Values estimated by a neural network for real and hypothetical materials (not simulated directly)

With ML-r²SCAN+U, we obtain for Fe₅O₂₁Sr₉W in C2/m an optical absorption per unit volume of a small spherical particle in water between 400 and 700 nm of 6.94 μm²/μm³.